Within ML-r²SCAN+U, FeGeF6 in P-1 (at a temperature of 300 K) is found to have a four-phonon scattering as a percentage of all scattering of heat-carrying phonons of 14.8.
Within ML-r²SCAN+rVV10, NaF(100) grown on YN(100) is found to have an interface dipole potential step ΔV of -1.28 eV.
C14H12Co3Hf2O12 in P-1 (at 300 K) was studied in ML-r²SCAN+rVV10, where its lattice component of thermal diffusivity equals 0.84 mm²/s.
Within ML-DFT (r2SCAN), FeRu3Ir4 in C2/m is found to have a lowest unscreened intraband plasma energy over electric-field directions of 4.09 eV.
Ca7Al3Si6Ge2Pt3 in P3m1 was studied in ML-DFT (r2SCAN), where its imaginary part of the dielectric constant due to interband transitions at 0.75 eV equals 16.1.
Within ML-DFT (r2SCAN), La2O2(HfO3) in Ama2 is found to have a longitudinal elastic wave velocity (v_l) of 5.40 km s⁻¹.
Within ML-r²SCANh, Ag3Mg2AsO6 in C2/m is found to have a predicted minimum direct energy gap of 2.62 eV.
Within ML-r²SCAN shifted to the HSE06 gap, AuGaSiF6 in R3m is found to have an Abbe number of 20.9.
Sr3CaPdO6 in R-3c was studied in ML-DFT (r2SCAN), where its stiffness coefficient c13 equals 62 GPa.
Within ML-DFT (r2SCAN), Zr3IrN in I4/mmm is found to have a bare Drude plasma energy of 3.29 eV.
KCr3Se3 in P6_3/m was studied in ML-DFT (r2SCAN), where its Weiss constant θ equals -1369 K.
Within ML-DFT (r2SCAN), MgNbAl2Co4Pt12 in Fmmm is found to have an imaginary part of the dielectric constant due to interband transitions at 1.5 eV of 37.5.